Compound	Symmetry	Case	Method	Remark	Result
PZT 50/50 (100) (I4mm) [perovskite (110)] on top of copper niobium selenide (110) (P-43m)	-	-	ML-r2SCAN+rVV10	this method failed a lab check	work of separation 0.93 J/m²
ThRh3(100) (Pm-3m) on top of germanium(100) (Fd-3m)	-	-	ML-r2SCAN+rVV10	this method failed a lab check	work of separation 4.06 J/m²
PbFeVO5	C2/m	(11-1) surface, from the bulk band edges	ML-DFT (r2SCAN)	-	ionization energy 5.82 eV
1L-ZrS2 contacted by titanium carbide (100)	-	-	ML-r2SCAN+rVV10	-	unrelaxed work of separation 0.63 J/m²
La0.5Bi0.5GaO3/KTa0.5Nb0.5O3 on BiGaO3(001)	-	-	an ML model of a dielectric-dependent hybrid + spin-orbit coupling	this method failed a lab check	electron barrier from the first layer into the second -1.52 eV
VPd2/silicon(110) contact	-	-	ML-DFT (r2SCAN)	-	interface energy -0.83 J/m²
Mg3Mn2ZnCo10B4	Cmmm, No. 65	-	ML-DFT (r2SCAN)	-	plasma frequency 2.44 eV
titanium aluminum carbide 312 (0001) (P63/mmc) on top of Hf5Ge3(10-10) (P63/mcm)	-	-	ML-r2SCAN+rVV10	this method failed a lab check	work of separation 4.01 J/m²
amorphous Si0.7Y0.3O1.85/1L-MoSe2 gate stack	-	-	ML-r2SCAN with hybrid band edges	a learned potential made the glass; this method failed a lab check	electron barrier 2.37 eV
BaAg2Bi2	P21/m	(010) surface	ML-r2SCAN+rVV10	-	surface energy 0.69 J/m2
intermetallic TiRhGa3	I4mm, No. 107	-	ML-PBEsol + spin-orbit coupling	-	phonon-limited resistivity at 300 K 46.2 μΩ cm
Al5P3Te3	P63, No. 173	-	ML-TASK	-	predicted band gap 1.85 eV
barium bismuth antimonide Ba3BiSb	P21/c, No. 14	-	ML-HSEsol	-	static dielectric constant 19.0
GaInSb2	I-4	(110) surface, from the bulk band edges	ML-r2SCAN+rVV10	-	ionization energy 4.67 eV
Al0.5Ga0.5As/GaAs0.0625P0.9375 interface, pseudomorphic on GaP(110)	-	-	ML-HSE06 + spin-orbit coupling	this method failed a lab check	electron barrier from the first layer into the second 0.42 eV
lithium europium ruthenium oxide LiEu2RuO6	P21/c, No. 14	-	ML-DFT (r2SCAN)	-	predicted band gap 0.05 eV
SiO2–Y2O3–La2O3 glass (57.1 mol% SiO2, 26.4 mol% Y2O3, 16.4 mol% La2O3)	-	-	ML-r2SCAN+rVV10	a learned potential made the glass	density 4.57 g/cm³
cadmium zinc selenide CdZn4Se5	R3m, No. 160	I on the Se site (I_Se)	ML-r2SCAN with HSE06 band edges	further charges may be stable	transition level above valence band (0/-1) 2.17 eV
Y2MgPt4Ga3	P-4m2	-	ML-DFT (r2SCAN)	-	predicted band gap 0.00 eV
palladium beryllium silicide Pd4Be3Si	Im-3m, No. 229	(100) slab	ML-DFT (r2SCAN)	-	surface energy 1.63 J/m2
potassium lithium sulfide K2Li4S3	C2/m, No. 12	-	ML-DFT (r2SCAN)	-	hole mass 1.46 m_e
La5AsSe5	C2/m, No. 12	-	ML-hybrid DFT (HSE06)	-	predicted band gap 0.00 eV
crystalline MoScN2/amorphous silica	-	-	ML-DFT (r2SCAN)	a learned potential made the glass	unrelaxed work of separation 1.02 J/m²
Y16Ta3Ge3Te8Pd2	I-4m2	(001) surface	ML-DFT (r2SCAN)	-	surface energy 0.66 J/m2